ML estimates for real and hypothetical materials (not first-principles results)

ML-DFT-r2SCAN run on amorphous Si70La16Sc14 oxynitride with 27% N (remark: a learned potential made the glass) finished: predicted electronic gap counting tail states = 3.35 eV
ML-r2SCAN+rVV10 run on BaCaGeO4 in P4/nmm, (001) surface finished: surface formation energy = 0.56 J m-2
ML-DFT-r2SCAN run on SnAg3La4 in C2/m, #12 finished: ωp = 2.32 eV
ML-r2SCAN+rVV10 run on C19H15FO2 in P-1 finished: predicted band gap Eg = 2.78 eV
ML-DFT-r2SCAN run on Mo alloyed with La (T = 600 K) finished: Gibbs energy of GB segregation = -2.16 eV
ML-DFT-PBEsol run on Hf4GaP in I422, (110) surface finished: surface formation energy = 2.35 J m-2
ML-DFT-r2SCAN run on Al3Hg3S in P2_1/m, #11 finished: room-temperature resistivity = 29.1 micro-ohm cm
ML-DFT-r2SCAN run on Co in I-43m, #217, dilute Cu solute finished: enthalpy of solution from the pure element = 0.36 eV
ML-r2SCAN with hybrid band edges run on amorphous Si0.6Hf0.4O1.45N0.36 on GaN (remark: a learned potential made the glass; this method failed a lab check) finished: electron tunneling barrier = 2.65 eV
ML-DFT-r2SCAN run on Ga15In2Tl3P20 in C2/c, #15, Ga and Tl on each other's sites, charge: 0 finished: energy required to interchange two atoms on nearby lattice sites = 0.16 eV
an ML model of a dielectric-dependent hybrid + spin-orbit coupling run on K0.5Na0.5TaO3/PbZr0.75Sn0.25O3 on La0.5Bi0.5ScO3(001) (remark: this method failed a lab check) finished: valence-band offset (first layer minus the second layer) = -0.79 eV
ML-r2SCAN+rVV10 with HSE06 band edges run on F-43m LuNiSb(100) on Cc Cu2SiS3(010) finished: valence-band offset (film minus the substrate) = 1.11 eV